ML-r²SCAN on a learned potential's paths gives vanadium vacancy diffusion in V3B7 [C2/m, no. 12] (path: the easiest) an activation energy for migration of 3.54 eV.
ML-HSE06 on a learned potential's paths gives Ba vacancy diffusion in MoBa3O6 [P21/c, no. 14] (ion charge: 2, path: the easiest) an activation energy for migration of 0.85 eV.
ML-r²SCAN+rVV10 predicts that the (101) surface of SrMnTe2 [Pnma] has an ionisation energy of 4.88 eV.
ML-r2SCAN predicts that a neutral O-site vacancy in Bi3Ti2O10 [P21/c, no. 14] (O-rich growth conditions) has a formation energy E_f of 0.25 eV.